Estimated by a model fitted to DFT

hexagonal WN (0001) on top of half-Heusler TmNiSb (110) | ML-predicted r2SCAN+rVV10 (remark: this method failed a lab check: work of separation) | work of separation 3.67 J/m²